Provenance: each value below was estimated by a machine-learned model emulating the named method, and none was calculated or measured. Some random noise has been added.

Based on ML-predicted DFT-HSE06, the binding energy (positive if they attract) (between neutral defects) for Zr on B's site next to interstitial Al in cubic BAs (F-43m) is estimated at about 2.0 eV.
Entry for one Te atom in place of a host Si atom at the interface between SiN₀.₅₂O₁.₂₂ and Si(001) (remark: an idealized interface; a learned potential made the glass): ML-predicted DFT-r2SCAN best-site segregation energy = -0.3 eV.
Method: ML-predicted DFT-HSE06; property: binding energy Eb (neutral pair from neutral constituents, positive = bound); structure: B on Ge's site next to Zn on Ge's site in diamond-cubic Ge (Fd-3m); value: 0.0 eV.
Next is a layer of Pd(111) on a substrate of PtCoO₂(01-12) (delafossite structure) with 8.7e14 C atoms per square centimetre sandwiched between them (remark: this method has passed no lab check, and failed one on pairs that react), where ML-predicted r²SCAN+rVV10 puts the work of separation (relaxed, with the impurity staying on whichever surface gives the lower energy) at about 2.2 J/m².
We consider vanadium in an interstitial position next to Sb replacing Ti in anatase TiO2 (I4_1/amd), for which the ML-predicted DFT-HSE06 complex binding energy for neutral pair from neutral constituents (positive means attraction) is about -0.08 eV.
With the ML-predicted DFT-r2SCAN functional, the segregation energy per atom (most stable interface position minus a position inside the semiconductor) for Sb on a host lattice site at the plane of contact between ZrPt₃ (relaxed from COD 1522858) and SiGe(110) (remark: an idealized interface) works out to -1.2 eV.
In the ML-predicted DFT-HSE06 description of Pd at an interstitial site added to the vacancy-dopant cluster As2V in Si-I, the neutral-interstitial binding energy is 3.43 eV.
Turning to S on O's site next to interstitial Ti in alpha-SnO (P4/nmm), the ML-predicted DFT-HSE06 Eb (neutral pair from neutral constituents, energy released on pairing) amounts to 0.3 eV.
Note on the Na interstitial located at the Si(001)/Pb boundary (remark: an idealized interface): interfacial segregation energy with ML-predicted DFT-r2SCAN is -2.21 eV.
The pair binding energy (neutral pair from neutral constituents, energy released on pairing) for the ruthenium-selenium pair (RuSi–SeSi) in zinc-blende Si0.5Ge0.5 (ordered alloy structure), according to ML-predicted DFT-HSE06, is 1.2 eV.
System: the Ga(010)/MgF₂(110) (rutile structure) junction incorporating Zr impurities at 1.0e15 cm⁻² (remark: not checked against measurements); functional: ML-predicted DFT-r2SCAN; film-substrate work of separation (including relaxation, with the impurity remaining on the surface where it is more stable): 0.6 J/m².
If you need the pairing energy (neutral pair from neutral constituents, isolated defects minus complex) for the (Fe_i–Zr_i) defect complex in AlN, ML-predicted DFT-HSE06 gives 0.9 eV.
Density functional theory with ML-predicted DFT-r2SCAN puts the relaxed adhesion energy (work per area to split the interface, minimized over which surface keeps the impurity) for a film of Nb(110) on B-terminated Ta₂B(001) (CuAl2 structure) with 1.3e15 C atoms per square centimetre at the interface (remark: not checked against measurements) at 3.21 J/m².
The ML-predicted DFT-r2SCAN result for the energy of segregation (dopant at the optimal interface site minus dopant in the semiconductor) of an interface between IrSn and Si(001) containing Ga occupying one Si site (remark: an idealized interface) is -1.12 eV.
The interfacial work of separation (both surfaces relaxed, impurity retained by the one that binds it more strongly) for Al(111) bonded to TaB(101) (CrB structure) with 11.9 Cl atoms per square nanometre in between (remark: this method has passed no lab check, and failed one on pairs that react), according to ML-predicted r²SCAN+rVV10, is 1.0 J/m².
